Estimated by a model fitted to DFT

## thulium(0001)/rubidium hexachlorotellurate (111) junction
ML-estimated r2SCAN+rVV10 results
remark: this method failed a lab check: work of separation
work of interfacial separation: 2.2 J m-2

## Pnma Ir2Si(001) on P-6m2 NbN(10-12)
ML-estimated r2SCAN+rVV10 results
work of interfacial separation: 4.7 J m-2

## niobium arsenide (001)/Y3TaO7(010) junction
ML-estimated r2SCAN+rVV10 results
remark: this method failed a lab check: work of separation
work of interfacial separation: 1.6 J m-2

## lithium iodide (110)/cadmium fluoride (110) junction
ML-estimated r2SCAN+rVV10 results
work of interfacial separation: 0.8 J m-2